{"compound": "In3Ga3Cu6Te8S4", "space_group": "I-4", "method": "ML-r2SCAN meta-GGA", "shear modulus [GPa]": 26.3}
{"compound": "Ti5Cu2", "space_group": "I4/mmm", "method": "ML-r2SCAN meta-GGA", "shear modulus [GPa]": 52}
{"compound": "WFe3P2", "space_group": "Pmn21", "method": "ML-r2SCAN meta-GGA", "shear modulus [GPa]": 118}
{"compound": "Ni6ZnEu", "space_group": "P4/mmm", "method": "ML-r2SCAN meta-GGA", "shear modulus [GPa]": 63}
{"compound": "Mg7Sc8Nb49", "space_group": "P4/mmm", "method": "ML-r2SCAN meta-GGA", "shear modulus [GPa]": 30.3}
{"compound": "Hf2HgPbN", "space_group": "P-6c2", "method": "ML-r2SCAN meta-GGA", "shear modulus [GPa]": 39.4}
{"compound": "KHf6Zr2O3", "space_group": "I4/m", "method": "ML-r2SCAN meta-GGA", "shear modulus [GPa]": 58}
{"compound": "CaIrSn3", "space_group": "I4mm", "method": "ML-r2SCAN meta-GGA", "shear modulus [GPa]": 21.6}
{"compound": "Tm5URu6", "space_group": "P2/c", "method": "ML-r2SCAN meta-GGA", "shear modulus [GPa]": 57}
{"compound": "ScHf5C6", "space_group": "P4/mmm", "method": "ML-r2SCAN meta-GGA", "shear modulus [GPa]": 176}
{"compound": "Y4Sc2In7SnN10", "space_group": "P3m1", "method": "ML-r2SCAN meta-GGA", "shear modulus [GPa]": 52}
{"compound": "Ca9In4N", "space_group": "Cm", "method": "ML-r2SCAN meta-GGA", "shear modulus [GPa]": 18.4}